Estimates from a network trained on simulations for known or invented materials

## cubic Zr3Ni3As4 in No. 220
ML-r²SCAN results
shear elastic modulus: 79 GPa

## tetragonal ScPt8 in No. 139
ML-r²SCAN results
shear elastic modulus: 86 GPa